A fitted model's guesses for possibly hypothetical materials (not first-principles results).

We ran ML-r2SCAN+rVV10 with HSE06 band edges on Al_Si in Cu2HgSiTe4 [I-42m, tetragonal] (at the chemical potential limit most favorable to the defect) (remark: further charges may be stable) and found that its formation energy with Fermi level in mid gap is 0.12 eV.
We ran ML-r2SCAN and r2SCAN+rVV10 on Cd3TeS2 [Fdd2, orthorhombic] and found that its static permittivity is 9.8.
When Sr7Rh20B14 [Fmmm] is calculated with ML-r2SCAN, the plasma frequency is 2.71 eV.
When a (221) slab of WAg3 [Pm-3m, cubic] is calculated with ML-r2SCAN, the work function is 4.37 eV.
We ran ML-r2SCAN on a neutral Cu vacancy in LaCu7Ga6 [R-3m] (Cu-rich) and found that its defect formation energy is 0.31 eV.
When manganese telluride (11-20) on a gallium arsenide (111)A substrate, coincidence cell 2 is calculated with ML-r2SCAN+rVV10 with HSE06 band edges, the valence offset (film less substrate) is 0.29 eV.
We ran ML-r2SCAN on MnCoCuIr6 [R3m, rhombohedral] and found that its estimated band gap is 0.00 eV.
We ran ML-r2SCAN+D4 on Dy2SnBr2 [R-3m, rhombohedral] and found that its shear modulus is 13.5 GPa.
When Ba3SnO(100) deposited on AlGaN2(010) [wurtzite (10-10)] is calculated with ML-r2SCAN+rVV10 with HSE06 band edges (remark: this method failed a lab check), the electron barrier is 2.02 eV.
We ran ML-r2SCAN+U and HSE06 on MnGa4O8 [C2/m, monoclinic] and found that its electronic permittivity is 4.08.
When single-layer molybdenum disulfide on a palladium ditelluride electrode is calculated with ML-r2SCAN+rVV10, the unrelaxed work of separation is 0.28 J/m².
When Na6O(SO4)2 [Fm-3m, cubic] is calculated with ML-r2SCAN, the estimated band gap is 3.29 eV.
When YCaTe2 [Amm2, orthorhombic] is calculated with ML-r2SCAN+rVV10, the plasma frequency is 1.90 eV.
When an isolated B impurity in tin (Sn) [I4_1/amd, tetragonal] is calculated with ML-r2SCAN, the heat of solution from its element is 2.26 eV.
When Te_i diffusion in Ge8Te6SeS [P-1, triclinic] (ion charge: 1, path: the easiest) is calculated with ML-HSE06 on a learned potential's paths, the migration barrier is 0.32 eV.
When the (105) surface of Zr2Ta [I4/mmm] is calculated with ML-LDA, the work function is 3.95 eV.
When gadolinium gallium garnet (110) on a ScAl3N4(010) [wurtzite (11-20)] substrate is calculated with ML-r2SCAN+rVV10 with HSE06 band edges (remark: 4f levels left out), the valence offset (film less substrate) is -1.42 eV.
When melt-quenched amorphous Hf0.83Y0.12Si0.05O1.073N0.578 is calculated with ML-r2SCAN (remark: a learned potential made the glass), the static dielectric constant is 22.1.
When CaPdRhP2 [I-4m2] is calculated with ML-r2SCAN, the energy of formation is -0.96 eV/atom.
We ran ML-r2SCAN on the (110) surface of CuHfO3 [P-1] and found that its ionization energy is 6.07 eV.
When a (001) slab of AgV4Se5O3 [Cm, monoclinic] is calculated with an ML model of the study of adsorption in HSE06+D4 (starting from r2SCAN's structures), the adsorption energy of H by HSE06+D4 is -0.24 eV.
When a (130) slab of Cr2Ge2O7 [C2/m, monoclinic] is calculated with ML-r2SCAN, the surface energy is 1.20 J/m2.
We ran ML-r2SCAN+U on ErBiO3 [Pnma, orthorhombic] (remark: without LO-TO splitting) and found that its top optical phonon is 584 cm-1.
We ran ML-RPBE on a (21-1) slab of Nd3O3(PO4) [C2/m, monoclinic] and found that its adsorption energy of H by RPBE is 1.12 eV.
We ran ML-r2SCAN on the (001) surface of SmMn2InGe2O10 [C2] and found that its surface energy is 1.08 J/m2.
We ran ML-r2SCAN on CeNiZn4 [Pmma] and found that its plasma frequency is 2.96 eV.
When Sm2PdO4 [P2_1/c, monoclinic] is calculated with ML-G0W0 with spin-orbit coupling (remark: 4f levels left out), the estimated band gap is 2.81 eV.
When silver subfluoride (10-10) deposited on lead sulfide (100) is calculated with ML-r2SCAN+rVV10 (remark: this method failed a lab check), the work of separation is 1.03 J/m².
When Sr2(OH)2IBr [Cm] is calculated with ML-HSE06 with spin-orbit coupling where it matters, over all directions, the mean electron mass is 0.36 m_e.
We ran ML-r2SCAN on YPdAu2 [Pmmn, orthorhombic] and found that its phonon-limited resistivity at 300 K is 13.2 μΩ cm.
We ran an ML model of a learned potential on melt-quenched amorphous Si0.73Sc0.27O1.427N0.292 and found that its density is 2.72 g/cm³.